Output of a DFT surrogate for known or invented materials (not calculations)

amorphous As46P54 at 2.195 g/cm³ / ML-r2SCAN+rVV10 (remark: a learned potential made the glass) / ΔEf: 0.2 eV atom⁻¹
amorphous Ta51As27Ti15Hf7 oxide / ML-r2SCAN+rVV10 (remark: a learned potential made the glass) / ΔEf: -2.7 eV atom⁻¹
amorphous 79.6HfO2–10.5SiO2–4.7Nb2O5–5.2CaO (mol%) / ML-r2SCAN+rVV10 (remark: a learned potential made the glass) / ΔEf: -3.6 eV atom⁻¹
Mo42W41B17 metallic glass / ML-DFT (r2SCAN) (remark: a learned potential made the glass) / ΔEf: 0.2 eV atom⁻¹
amorphous 59.4GeO2–22.6Al2O3–6.5La2O3–11.6HfO2 (mol%) / ML-r2SCAN+rVV10 (remark: a learned potential made the glass) / ΔEf: -2.6 eV atom⁻¹
Hf72Ga24As4 metallic glass / ML-DFT (r2SCAN) (remark: a learned potential made the glass) / ΔEf: -0.3 eV atom⁻¹
amorphous 49.6Al2O3–45SiO2–5.4La2O3 (mol%) / ML-r2SCAN+rVV10 (remark: a learned potential made the glass) / ΔEf: -3.2 eV atom⁻¹
a-Sb44As6S32Se18 / ML-r2SCAN+rVV10 (remark: a learned potential made the glass) / ΔEf: -0.1 eV atom⁻¹
a-Sb33S7Se60 / ML-r2SCAN+rVV10 (remark: a learned potential made the glass) / ΔEf: -0.1 eV atom⁻¹
amorphous As49Sn6Te45 / ML-r2SCAN+rVV10 (remark: a learned potential made the glass) / ΔEf: 0.1 eV atom⁻¹
a-Ge52Se48 / ML-r2SCAN+rVV10 (remark: a learned potential made the glass) / ΔEf: -0.1 eV atom⁻¹
amorphous Y63N37 at 2.540 g/cm³ / ML-r2SCAN+rVV10 (remark: a learned potential made the glass) / ΔEf: -1.2 eV atom⁻¹
amorphous Ni41Al39Si15La5 oxide / ML-r2SCAN+rVV10 (remark: a learned potential made the glass) / ΔEf: -2.7 eV atom⁻¹
amorphous 37Y2O3–36Ta2O5–27La2O3 (mol%) / ML-r2SCAN+rVV10 (remark: a learned potential made the glass) / ΔEf: -3.6 eV atom⁻¹
amorphous 37.1Bi2O3–25In2O3–27.6SiO2–10.3Ga2O3 (mol%) / ML-r2SCAN+rVV10 (remark: a learned potential made the glass) / ΔEf: -1.9 eV atom⁻¹
a-Ge46In17Sb37 / ML-r2SCAN+rVV10 (remark: a learned potential made the glass) / ΔEf: 0.1 eV atom⁻¹